Neural-network predictions for real and hypothetical materials.

| crystal | space group | functional | highest infrared-active longitudinal optical mode frequency [cm^-1] |
|---|---|---|---|
| SnNa9KAs7 | P21, no. 4 | ML-r²SCAN and r²SCAN+rVV10 | 257 |
| AlMn2LiSe4 | I-42m, no. 121 | ML-r²SCAN and r²SCAN+rVV10 | 391 |
| BiSeI | Pnma | ML-r²SCAN and r²SCAN+rVV10 | 189 |
| NdKS2 | R-3m, no. 166 | ML-r²SCAN and r²SCAN+rVV10 | 295 |
| NaYCO3Cl2 | Pnma, no. 62 | ML-r2SCAN | 1702 |
| Ag6BaF8 | Pbcn, no. 60 | ML-r2SCAN | 380 |
| MgGa2Te2S2 | C2 | ML-r²SCAN+rVV10 and r²SCAN | 379 |
| ordered Mg0.5Zn0.5Te | Pmc21, no. 26 | ML-r²SCAN and r²SCAN+rVV10 | 292 |
| Bi2Ba4O | I4mm, no. 107 | ML-r²SCAN+rVV10 and r²SCAN | 274 |
| kaolinite Al2Si2O9H4 | - | ML-r²SCAN and r²SCAN+rVV10 | 3768 |
| Sr3MgCu2S6 | Cm | ML-r²SCAN and HSE06 | 369 |
| Sr3Hf13GeO31 | P4/mmm | ML-r2SCAN | 820 |
| InNdBaO4 | P212121, no. 19 | ML-r2SCAN | 634 |
| ordered Mg0.5Hg0.5Te | P3m1, no. 156 | ML-r²SCAN and r²SCAN+rVV10 | 269 |
| LaMoO4 | I41md | ML-r²SCAN+U and HSE06 | 815 |
| NaLi3Fe2O5 | P63 | ML-r2SCAN | 760 |
| BiAgRb2Br6 | Fm-3m, no. 225 | ML-r²SCAN+rVV10 and r²SCAN | 192 |
| MnCs3F7 | P4/mbm, no. 127 | ML-r²SCAN+U and HSE06 | 655 |
| Ga10Sc6Mg3As6Se18 | C2/m, no. 12 | ML-r2SCAN | 343 |
| GdNbO4 | P2/c | ML-r2SCAN | 836 |
| TiFr3F7 | P4/mbm, no. 127 | ML-r2SCAN | 630 |
| SrCa8Sb6 | R-3 | ML-r²SCAN and r²SCAN+rVV10 | 225 |
| MgF2 (magnesium fluoride) | P212121, no. 19 | ML-r²SCAN and r²SCAN+rVV10 | 639 |
| Ca5S3O14 | Cmce | ML-r2SCAN | 1203 |